Bear in mind that chromium germanide (CrGe<sub>2</sub>) has an ML-estimated work function of 4.2 electron-volts.

ZrS<sub>1.06</sub>Se<sub>0.94</sub> possesses an ML-estimated work function of 5.39 electron volts.